Estimated by a model fitted to DFT

{"compound": "monoclinic ZrO2", "space_group": "P21/c", "system": "Na on Zr's site next to Te on O's site", "method": "ML-HSE06", "remark": "shallow levels aren't counted", "energy of the +5/+3 transition above the valence band top [eV]": 0.9}
{"compound": "bixbyite In2O3", "system": "one Mg atom in place of a host In atom as a nearest neighbour of an extra Cu atom between lattice sites", "method": "ML-HSE06", "fixed-charge binding energy (q = +1) [eV]": 1.36}
{"compound": "LiTaO3", "space_group": "R3c", "system": "Au(i)(-1), rhombohedral", "method": "ML-predicted HSE06", "hopping barrier for long-range diffusion [eV]": 1.13}
{"compound": "litharge-type SnO", "system": "Nb on interstitial sites [+3]", "method": "estimated r2SCAN", "hopping barrier for long-range diffusion [eV]": 1.24}
{"compound": "c-Si", "system": "Bi_Si-Cl_i pair", "method": "ML-HSE06", "remark": "shallow levels aren't counted", "position of the +2/0 level above the VBM [eV]": 0.61}
{"compound": "wurtzite GaN", "space_group": "P63mc", "system": "extra Be atom between lattice sites directly beside the Si_Ga substitutional defect", "method": "estimated HSE06", "binding energy (positive if they attract) (Si_Ga(+1) + Be_i(+2) + 2 e⁻ → Si_Ga–Be_i(+1)) [eV]": -0.2}
{"compound": "monoclinic HfO2", "space_group": "P21/c", "system": "Cr_i defect in the first coordination shell of a vacancy on the Hf sublattice", "method": "ML-predicted HSE06", "fixed-charge binding energy (q = -1) [eV]": 5.46}
{"compound": "sphalerite (ZnS)", "system": "N at an interstitial site directly beside one Ni atom in an interstitial position", "method": "ML-estimated HSE06", "remark": "shallow levels aren't counted", "+1/0 charge-state transition energy above the VBM [eV]": 1.35}
{"compound": "TiC", "space_group": "Fm-3m", "system": "Sb_C bound to a nearest-neighbour C vacancy, rock-salt", "method": "ML-r2SCAN", "diffusion barrier [eV]": 4.97}
{"compound": "zinc-blende GaSb", "system": "single Cu interstitial and Cu on the Ga sublattice side by side", "method": "ML-predicted HSE06", "remark": "shallow levels aren't counted", "transition level above valence band (0/-1) [eV]": 0.06}
{"compound": "LaAlO3", "system": "interstitial W atoms carrying total charge +1, rhombohedral", "method": "estimated r2SCAN", "hopping barrier for long-range diffusion [eV]": 2.32}
{"compound": "zinc-blende GaAs", "system": "Sc occupying one Ga site and Fe substituting for Ga side by side", "method": "surrogate HSE06", "charge-neutral pair binding energy [eV]": 0.06}
{"compound": "Hf0.5Zr0.5O2 in hafnia's polar orthorhombic form, with Hf and Zr in alternate (001) planes", "system": "one Li atom in place of a host Hf atom and La at a site normally held by Zr side by side", "method": "ML-estimated HSE06", "remark": "shallow levels aren't counted", "ε(+2/+1) − E_V [eV]": 0.54}
{"compound": "wurtzite AlN", "system": "Ga_N-Y_Al complex", "method": "ML-predicted HSE06", "remark": "shallow levels aren't counted", "energy of the +2/+1 transition above the valence band top [eV]": 1.67}
{"compound": "rutile TiO2", "system": "complex of the Cu interstitial and a single Be atom replacing Ti at nearest-neighbour separation", "method": "ML-predicted HSE06", "stabilization energy of the pair in Be_Ti(-2) + Cu_i(+1) → Be_Ti–Cu_i(-1) [eV]": 0.67}
{"compound": "α-Al2O3", "system": "nearest-neighbor pair of indium on the aluminum site and substitutional carbon on the oxygen sublattice", "method": "estimated HSE06", "remark": "shallow levels aren't counted", "CBM-referenced depth of ε(+3/+2) [eV]": 5.99}
{"compound": "4H-SiC", "space_group": "P63mc", "system": "Au on Si's site next to Si on C's site", "method": "ML-predicted HSE06", "remark": "shallow levels aren't counted", "transition level above valence band (-1/-2) [eV]": 2.34}
{"compound": "ZnTe", "space_group": "F-43m", "system": "interstitial Fe atoms, q = +1, zinc-blende", "method": "ML-predicted HSE06", "energy barrier for diffusion (excluding formation) [eV]": 0.41}
{"compound": "antiferrodistortive SrTiO3", "system": "1NN complex of substitutional Cd on the Sr site with one Fe atom in place of a host Ti atom", "method": "ML-HSE06", "remark": "shallow levels aren't counted", "+3/+2 thermodynamic level below the CBM [eV]": 3.04}
{"compound": "quartz (SiO2)", "space_group": "P3221", "system": "Nb_Si-Si_i pair", "method": "ML-HSE06", "remark": "shallow levels aren't counted", "energy of the +1/0 transition below the conduction band bottom [eV]": 2.37}
{"compound": "β-Ga2O3", "system": "interstitial vanadium atom paired with a substitutional Sn impurity at the Ga site", "method": "estimated hybrid DFT (HSE06)", "binding energy Eb (Fermi level at the host's own trapped hole's level, energy cost of separating the pair) [eV]": -1.07}
{"compound": "β-Si3N4", "system": "Na_i defect immediately neighbouring one B atom in place of a host Si atom", "method": "ML-predicted HSE06", "energy released by the reaction B_Si(-1) + Na_i(+1) → B_Si–Na_i(0) [eV]": 1.05}
{"compound": "2H-MoS2", "space_group": "P63/mmc", "system": "V_Mo-S_i pair", "method": "surrogate HSE06", "association energy for v_Mo(-1) + S_i(+2) → v_Mo–S_i(+1) [eV]": 3.07}
{"compound": "cubic diamond (C)", "system": "In_C-Mg_C complex", "method": "ML-estimated HSE06", "complex binding energy for total charge -1 [eV]": 5.71}
{"compound": "Ge", "space_group": "Fd-3m", "system": "P_Ge bound to a nearest-neighbour Ge vacancy, q = +2, diamond-cubic", "method": "surrogate HSE06", "hopping barrier for long-range diffusion [eV]": 1.56}
{"compound": "bulk hexagonal BN", "system": "substitutional Cd on the B sublattice next to P on the B site", "method": "surrogate HSE06", "association energy for Cd_B(0) + P_B(+2) → Cd_B–P_B(+2) [eV]": 0.76}
{"compound": "2H-WSe2", "space_group": "P63/mmc", "system": "complex of Cl on the Se sublattice and Cu occupying one W site at nearest-neighbour separation", "method": "surrogate HSE06", "remark": "shallow levels aren't counted", "-1/-2 level relative to the VBM [eV]": 1}
{"compound": "zinc-blende InP", "system": "+1 state of Al interstitial", "method": "estimated HSE06", "activation energy for migration [eV]": 1.2}
{"compound": "hafnon, HfSiO4", "system": "interstitially diffusing Mn carrying total charge +2", "method": "ML-predicted r2SCAN", "migration energy [eV]": 0.41}
{"compound": "wurtzite BeO", "system": "first-neighbour pair formed by substitutional Y on the Be site and the Ca_Be substitutional defect", "method": "ML-predicted HSE06", "remark": "shallow levels aren't counted", "charge transition level (-1/-3) below the conduction band minimum [eV]": 0.38}
{"compound": "zinc-blende CdTe", "system": "Hf substituting for Cd adjacent to substitutional As on the Te site", "method": "ML-predicted HSE06", "complex binding energy for total charge +1 [eV]": 0.88}
{"compound": "quartz-type GeO2", "system": "Mg occupying one Ge site adjacent to substitutional La on the Ge site", "method": "ML-HSE06", "remark": "shallow levels aren't counted", "-2/-3 level below the conduction band minimum [eV]": 1.17}